Estimates, from a fitted model

# ML-estimated index of refraction; ML-estimated volume per atom [Å^3]; ML-estimated fusion temperature [kelvin]; ML-estimated highest phonon frequency [cm⁻¹]; ML-estimated modulus of elasticity [GPa]
AlSi$_{2}$AgS$_{6}$ (P$\bar{1}$, #2): 2.32 21.3 1064 631 46.8
BeGa4Ni2SeO12: 1.86 11.01 1564 952 157
GaInNa$_2$CO$_6$: 1.68 12.19 1321 1372 87
Nb$_{1.9}$V$_{0.1}$O$_{5}$: 2.29 13.80 1680 972 168
Ca0.31Sr0.38Cu0.0155Ba0.2945F2: 1.42 16.10 1457 407 82
Sr$_{2}$NiTe$_{4}$Br$_{2}$O$_{10}$: 1.98 17.76 1126 723 55
Mg$_{2}$As$_{1.78}$P$_{0.22}$O$_{7}$: 1.68 11.70 1429 1084 140
Cs$_{9}$Sc$_{2}$Zn$_{2}$Cl$_{19}$: 1.65 32.7 903 319 22.8
K$_{4}$Li$_{5}$B$_{3}$O$_{9}$: 1.55 12.23 1164 1261 58
Hf$_{0.15}$Ru$_{0.85}$S$_{1.95}$: 4.07 15.94 1616 455 189
Sr2MgP2(H2O5)2: 1.64 10.39 1144 2483 101
Fe$_{0.8775}$Co$_{0.0975}$Mn$_{0.018}$Mg$_{0.005}$Ca$_{0.002}$CO$_{3}$: 1.83 10.08 1205 1461 110
Rb$_{3}$Nd$_{2}$Br$_{9}$: 1.76 35.8 930 179 19.6
Pb$_{0.516}$Cd$_{0.398}$Sr$_{0.085}$H$_{0.06}$F$_{1.94}$: 1.71 15.16 1003 544 57
CuEr2NiO5: 2.12 11.84 1926 687 161
B$_{0.95}$Fe$_{0.05}$SbO$_{4}$: 1.80 11.44 1351 1161 130
NaBe4NbO7: 1.86 9.19 1716 1014 212